Machine-learning estimates, not calculations

HfO2 (Pca21), V_Hf defect adjacent to one Si atom in place of a host O atom by ML-HSE06 -> binding energy (positive if they attract) (Si_O(-2) + v_Hf(-4) → Si_O–v_Hf(-6)) -0.22 eV
Si-I, single Cu atom replacing Si as a nearest neighbour of the Ga-on-Si substitution by estimated HSE06 (remark: shallow levels aren't counted) -> thermodynamic +1/0 level above the valence band 0.06 eV
cubic diamond (C), Mg on C's site next to interstitial Ni by ML-estimated HSE06 -> stabilization energy of the pair in Mg_C(-2) + Ni_i(0) → Mg_C–Ni_i(-2) 1.58 eV
wurtzite ZnO, mobile interstitial Co, q = 0 by surrogate HSE06 -> hopping barrier for long-range diffusion 0.5 eV
β-Ga2O3, complex of Re replacing a Ga atom and a H interstitial by estimated HSE06 -> fixed-charge binding energy (q = +4) -1.06 eV
Si2N2O, S(N) diffusing via V(N) in the -2 charge state, orthorhombic by ML-predicted r2SCAN -> migration enthalpy 4.74 eV
bixbyite indium sesquioxide, pair made of interstitial vanadium and tin incorporated on the indium sublattice by ML-HSE06 (remark: shallow levels aren't counted) -> (+3/+4) transition level above the valence band 1.71 eV
ZB GaAs, P_As-V_Ga pair by ML-predicted HSE06 -> complex binding energy for total charge -2 0.26 eV
CuAu-I ordered InGaAs2, B_In-P_In complex, an ordered alloy by ML-HSE06 -> binding energy of the complex formed via B_In(0) + P_In(+1) → B_In–P_In(+1) 0.07 eV
InGaZnO4 (P2/m), one Be atom in place of a host In atom next to the Si-on-Ga substitution, an ordered alloy by ML-HSE06 (remark: shallow levels aren't counted) -> thermodynamic charge transition level (+2/+1) from the valence band 0.16 eV
SnO2, Fe in interstitial configuration in the +1 charge state, rutile by ML-r2SCAN -> migration barrier 0.23 eV
wurtzite GaN, nearest-neighbor pair of interstitial Cl and As in place of one N atom by ML-estimated HSE06 -> association energy for As_N(+1) + Cl_i(+1) → As_N–Cl_i(+2) 0.07 eV